Estimates, from a fitted model

ML-estimated highest phonon frequency [cm⁻¹]:
Mg2Hf7O16 is 810
Ta$_3$Se is 250
Hf$_4$MgSr$_3$O$_{12}$ is 810
RbNaF$_3$ is 390
ScYGe is 260
Li2ReF6 is 670
As0.68Mg2O7P1.32 is 1200
KCe2BiTe6 is 170
Zn$_3$SbAs is 220
InTe$_9$As$_7$ is 190
ZnMnSm$_2$O$_6$ is 650
Sc$_5$Ge$_4$ is 310
orthorhombic RhN (rhodium mononitride) (Pnma) is 640
TbCdO3 is 610
Ti2Zn10Ge3O20 is 810
Ga$_3$P$_2$As is 370